# Estimates from a network trained on simulations for possibly hypothetical materials

According to ML-r2SCAN and HSE06, Li4CuAl3O8 (R-3m) has an ionic permittivity of 9.

At the ML-r2SCAN level, NaLi2AuO2 (Pnma) shows an ionic permittivity of 4.5.

According to ML-r2SCAN, barium magnesium scandium nitride (BaMg₂Sc₂N₄) (Cm, monoclinic) has an ionic permittivity of 13.

According to ML-r2SCAN+U and HSE06, NiO₉P₂VZn (Pnma, orthorhombic) has an ionic permittivity of 5.

According to ML-r2SCAN, Pb2OIF (Cmme) has an ionic permittivity of 21.

According to ML-r2SCAN, thallium gold fluoride (TlAuF₆) (R3̄, rhombohedral) has an ionic permittivity of 3.3.

At the ML-r2SCAN level, TiSi2N4 (P21/m) shows an ionic permittivity of 6.

According to ML-r2SCAN+U and HSE06, Sr2Cr2O5 (Ima2) has an ionic permittivity of 10.

According to ML-r2SCAN, yttrium copper zinc phosphide (YCuZnP₂) (P3m1, trigonal) has an ionic permittivity of 9.

According to ML-r2SCAN, AgBOS (Cc, monoclinic) has an ionic permittivity of 3.5.

According to ML-r2SCAN+U and HSE06, F₆PtSTi (P1̄, triclinic) has an ionic permittivity of 3.7.

According to ML-r2SCAN, CaPdTeSe6 (P-31c) has an ionic permittivity of 6.

At the ML-r2SCAN+rVV10 and HSE06 level, As₄Ba₄Se₁₁ (Pnnm, orthorhombic) shows an ionic permittivity of 7.

According to ML-r2SCAN, strontium magnesium zirconium oxide (Sr₃MgZr₄O₁₂) (Pm, monoclinic) has an ionic permittivity of 33.

At the ML-r2SCAN and PBEsol+U level, HfSn2GeO8 (I-42m) shows an ionic permittivity of 11.

At the ML-r2SCAN and r2SCAN+rVV10 level, ZrSO4 (R-3) shows an ionic permittivity of 9.

According to ML-r2SCAN+U and HSE06, barium iron tantalum oxide (Ba₃FeTaO₇) (I4mm, tetragonal) has an ionic permittivity of 24.

According to ML-r2SCAN, Al2GeO4 (Ama2) has an ionic permittivity of 3.9.

At the ML-r2SCAN level, As₂Cd₂O₇ (R3̄c, rhombohedral) shows an ionic permittivity of 7.

At the ML-r2SCAN level, bismuth manganese scandium oxide (BiMn₂ScO₆) (R3, rhombohedral) shows an ionic permittivity of 19.

According to ML-r2SCAN and r2SCAN+rVV10, Mo₁₅O₆₄TeZr₈ (Cm, monoclinic) has an ionic permittivity of 8.

At the ML-r2SCAN and HSE06 level, magnesium copper oxide (Mg₅CuO₆) (C2/m, monoclinic) shows an ionic permittivity of 8.

According to ML-r2SCAN and r2SCAN+rVV10, Ba₂GeTe₄ (Pnma, orthorhombic) has an ionic permittivity of 8.

According to ML-r2SCAN and r2SCAN+rVV10, cadmium tin telluride (Cd₁₄SnTe₁₆) (P4̄2m, tetragonal) has an ionic permittivity of 3.1.

According to ML-r2SCAN, SbScO4 (Cmmm) has an ionic permittivity of 10.

At the ML-r2SCAN level, FLa₃O₁₆W₄ (P1̄, triclinic) shows an ionic permittivity of 9.

According to ML-r2SCAN, Be₃O₇Si₂ (P2₁, monoclinic) has an ionic permittivity of 2.9.

According to ML-r2SCAN, rubidium gold oxide (RbAuO₂) (Pmmm, orthorhombic) has an ionic permittivity of 3.3.

At the ML-r2SCAN level, GaAlSb2 (P-4m2) shows an ionic permittivity of 1.3.

According to ML-r2SCAN and r2SCAN+rVV10, B₂RaSe₄ (Cccm, orthorhombic) has an ionic permittivity of 3.0.

At the ML-r2SCAN level, MgO₃Si (C2/m, monoclinic) shows an ionic permittivity of 4.3.

According to ML-r2SCAN and r2SCAN+rVV10, Cs2ZnBr4 (P42/mnm) has an ionic permittivity of 3.1.